These calculated values have been blurred a little, so none is exact

With approximate HSE06, we obtain for S interstitial carrying total charge +2 in ZrO2 (monoclinic) a diffusion barrier (within the (1 0 0) plane) of 1.86 eV.
With approximate HSE06, we obtain for a vacancy of Zn next to a vacancy of Zn in zinc-blende ZnSe [F-43m] (remark: v_Zn–v_Zn(0) can rearrange into a lower defect; the host may rearrange around v_Zn–v_Zn(0); v_Zn–v_Zn can rearrange into a lower defect) a transition level for 0/-2 relative to the VBM of 0.8 eV.
With approximate r2SCAN, we obtain for Mg on interstitial sites carrying total charge +2 in InGaZnO4 [P2/m] (ordered crystalline) a rate-limiting migration barrier (along [0 1 0]) of 1.29 eV.
Calculations on a sulfur atom occupying an oxygen site next to a copper interstitial in monoclinic HfO2 [P21/c] with approximate HSE06 (remark: a level of S_O–Cu_i may be missing) yield a binding energy (positive if they attract) (S_O(0) + Cu_i(+2) → S_O–Cu_i(+2)) of 0.64 eV.
With approximate HSE06, we obtain for F on O's site in rock-salt MgO (remark: at or just beyond a band edge in HSE06) a transition level above valence band (+1/-1) of 6.82 eV.
Calculations on B on Si's site next to In on Si's site in silicon with approximate HSE06 yield a binding energy (Fermi level at the valence band's top) of 0.62 eV.
Calculations on nitrogen replacing a germanium atom paired with tin in place of one germanium atom in germanium with approximate HSE06 yield a binding energy (positive if they attract) (N_Ge(-1) + Sn_Ge(0) → N_Ge–Sn_Ge(-1)) of 0.19 eV.
With approximate r2SCAN, we obtain for B_i in charge state +3 in SiC (3C) a diffusion barrier (in all three dimensions) of 3.04 eV.
Calculations on a complex of substitutional Mo on the W sublattice and interstitial H in bulk 2H-WSe2 with approximate HSE06 yield an energy gain upon Mo_W(0) + H_i(+1) → Mo_W–H_i(+1) of 0.03 eV.
With approximate HSE06, we obtain for an empty N lattice site as a nearest neighbour of Hf on the Al sublattice in wurtzite AlN a binding energy (positive if they attract) (Fermi level at mid-gap) of -0.41 eV.
Calculations on a complex of Ti at a Hf site and a V_Hf vacancy in hafnon (HfSiO4) with approximate HSE06 yield a binding energy (positive if they attract) (Ti_Hf(0) + v_Hf(-2) → Ti_Hf–v_Hf(-2)) of 0.76 eV.
With approximate r2SCAN, we obtain for Sn_int^+4 in YF3 [Pnma] (orthorhombic) a migration barrier (along [0 1 0]) of 1.33 eV.
With approximate HSE06, we obtain for N occupying one O site and F at a site normally held by O on neighbouring sites in θ-Al2O3 a neutral complex dissociation energy of 5.09 eV.
Calculations on the C_Ga-F_N pair in wurtzite GaN with approximate HSE06 yield a thermodynamic +3/+2 level above the valence band of 1.85 eV.
With approximate HSE06, we obtain for a complex of beryllium replacing a carbon atom and a vacancy on the carbon site in C [Fd-3m] a -1/-2 ionization level above the VBM of 2.32 eV.
With approximate HSE06, we obtain for Pt(i)^0 in Y2O3 [Ia-3] (bixbyite) a diffusion barrier (in all three dimensions) of 1.47 eV.